The numbers that follow are not calculations or measurements: all are machine-learned estimates of what the specified method would give. Some random noise has been added.

In the ML-estimated r2SCAN+rVV10 description of Bi(0001) on La2O3(0001) (A-type sesquioxide structure) with Mg at a dose of 1.1e15 cm^-2 where the two meet (remark: this method failed a lab check: a work of adhesion's change between two substrates), the relaxed film-substrate work of separation is about 0.97 J/m².
[ML-estimated r2SCAN] The work of adhesion (energy per area to part the interface into relaxed surfaces, leaving the impurity where the energy is lower) for a layer of Pd(001) on a substrate of ζ-Fe2N-type W2C(111) with 6.1e14 H atoms per square centimetre sandwiched between them (remark: not checked against measurements) is 2.9 J/m2.
For the relaxed adhesion energy (work per area to split the interface, minimized over which surface keeps the impurity) of the Al(111)-on-C49-type HfSi2(101) interface carrying an amount of F equivalent to 1/2 ML (remark: this method has passed no lab check, and failed one on pairs that react), ML-estimated r2SCAN+rVV10 yields 1.2 J/m2.
ML-estimated r2SCAN+rVV10 | an interface holding 9.5e14 Al atoms per square centimetre between Sb(0001) and Re-ended ReB2(0001) (rhenium diboride structure) (remark: this method has passed no lab check, and failed one on pairs that react) | relaxed work of adhesion | about 1.27 J/m2
What does ML-estimated r2SCAN give for the interfacial work of separation (both surfaces relaxed, impurity retained by the one that binds it more strongly) of a layer of Hf(0001) on a substrate of ZrO2(210) (polar orthorhombic hafnia structure) with a sheet density of 3.4e14 Cl atoms per cm² sandwiched between them (remark: not checked against measurements)? 0.9 J/m².
The table lists the ML-estimated r2SCAN+rVV10 film-substrate work of separation (including relaxation, with the impurity remaining on the surface where it is more stable) for Zn(0001) on LiGaO2(100) (β-NaFeO2 structure) with C at an areal density of 2.1 nm^-2 where the two meet (remark: this method failed a lab check: a work of adhesion's change between two substrates) as about 1.4 J/m².
What does ML-estimated r2SCAN+rVV10 give for the relaxed adhesion energy (work per area to split the interface, minimized over which surface keeps the impurity) of Pd2Si(0001) (Fe2P structure) coated with Cu(111), with B at 5.5 atoms per nm² at the boundary (remark: this method has passed no lab check, and failed one on pairs that react)? about 3.4 J/m2.
Entry for La(111) on B-ended aluminium diboride-type ZrB2(0001) with a sheet density of 5.1e14 S atoms per cm² trapped beneath the film (remark: not checked against measurements): ML-estimated r2SCAN work of separation (relaxed separated slabs minus the joined interface, per unit area, with the impurity on its preferred side) = 3.09 J/m2.
This section concerns Cd(0001) on Mo-ended cubic perovskite-type SrMoO3(001) with 2.1e14 atoms/cm² of N where the two meet (remark: not checked against measurements), whose relaxed separation work in ML-estimated r2SCAN is 0.6 J/m2.
Based on ML-estimated r2SCAN, the work of separation (relaxed separated slabs minus the joined interface, per unit area, with the impurity on its preferred side) for an overlayer of Ti(0001) on Sr-ended SrHfO3(010) (orthorhombic perovskite structure) with F at a dose of 6.5e14 cm^-2 at the buried interface (remark: not checked against measurements) is estimated at 1.1 J/m2.
The relaxed adhesion energy (work per area to split the interface, minimized over which surface keeps the impurity) that ML-estimated r2SCAN assigns to Cd(0001) on anti-rutile-type Ti2N(110) with 1.3e15 atoms/cm² of H between them (remark: not checked against measurements) is 0.6 J/m².
Applied to Mg(0001) on NbC(001) (rock salt structure) with a sheet density of 1.2e15 Cr atoms per cm² between them (remark: not checked against measurements), ML-estimated r2SCAN gives the relaxed adhesion energy (work per area to split the interface, minimized over which surface keeps the impurity) as 2.4 J/m2.
The ML-estimated r2SCAN result for the impurity-modified work of separation of Pd(001) bonded to orthorhombic perovskite-type NaTaO3(120) with 3.4e14 H atoms per square centimetre in between (remark: not checked against measurements) is 0.40 J/m².
